Surrogate-model predictions for possibly hypothetical materials (not calculations).

Task: estimate the ML-r²SCAN and r²SCAN+rVV10 result for monoclinic CdSnBr4 [C2/m].
Answer: high-frequency dielectric constant 4.6